# Predictions of a model fitted to DFT for known or invented materials

When the β-(Al0.375Ga0.625)2O3/β-(In0.25Ga0.75)2O3 interface (substrate: β-Ga2O3(−201)) is calculated with an ML model of a dielectric-dependent hybrid+SOC (remark: this method failed a lab check), the electron barrier from the first layer into the second is -0.77 eV.

When β-Al0.75In0.25GaO3/β-Al1.25In0.5Ga0.25O3 on β-In0.25Ga1.75O3(001) is calculated with an ML model of a dielectric-dependent hybrid+SOC (remark: this method failed a lab check), the electron barrier from the first layer into the second is 0.05 eV.

When the SrTiO3/AgSbO3 interface (substrate: KTa0.5Nb0.5O3(001)) is calculated with an ML model of a dielectric-dependent hybrid+SOC (remark: this method failed a lab check), the electron barrier from the first layer into the second is -2.08 eV.

We ran an ML model of a dielectric-dependent hybrid+SOC on the β-(Al0.25Ga0.75)2O3/β-AlIn0.5Ga0.5O3 interface (substrate: β-Al1.25Ga0.75O3(−201)) (remark: this method failed a lab check) and found that its electron barrier from the first layer into the second is -0.21 eV.

When LaAl0.5Sc0.5O3/BaTiO3 on SrTiO3(001) is calculated with an ML model of a dielectric-dependent hybrid+SOC (remark: this method failed a lab check), the electron barrier from the first layer into the second is -2.96 eV.

We ran an ML model of a dielectric-dependent hybrid+SOC on the La0.5Bi0.5Al0.25Sc0.75O3/NaSbO3 interface (substrate: Y0.5Bi0.5Al0.5Lu0.5O3(001)) (remark: this method failed a lab check) and found that its electron barrier from the first layer into the second is -1.98 eV.

When the NaSbO3/SrSnO3 interface (substrate: SrTiO3(001)) is calculated with an ML model of a dielectric-dependent hybrid+SOC (remark: this method failed a lab check), the electron barrier from the first layer into the second is 1.50 eV.

When LaScO3/LaAl0.25Lu0.75O3 on KTaO3(001) is calculated with an ML model of a dielectric-dependent hybrid+SOC (remark: this method failed a lab check), the electron barrier from the first layer into the second is 0.64 eV.

When the KNbO3/La0.5Y0.5Al0.75Sc0.25O3 interface (substrate: Sr0.5Pb0.5Zr0.25Hf0.75O3(001)) is calculated with an ML model of a dielectric-dependent hybrid+SOC (remark: this method failed a lab check), the electron barrier from the first layer into the second is 3.29 eV.

We ran an ML model of a dielectric-dependent hybrid+SOC on Sr0.5Pb0.5TiO3/KTa0.75Nb0.25O3 on KTaO3(001) (remark: this method failed a lab check) and found that its electron barrier from the first layer into the second is -0.18 eV.

When the β-Al1.25In0.25Ga0.5O3/β-(Al0.75In0.25)2O3 interface (substrate: β-Ga2O3(−201)) is calculated with an ML model of a dielectric-dependent hybrid+SOC (remark: this method failed a lab check), the electron barrier from the first layer into the second is 0.24 eV.

When the LaIn0.25Lu0.75O3/BaZrO3 interface (substrate: K0.5Na0.5TaO3(001)) is calculated with an ML model of a dielectric-dependent hybrid+SOC (remark: this method failed a lab check), the electron barrier from the first layer into the second is -1.78 eV.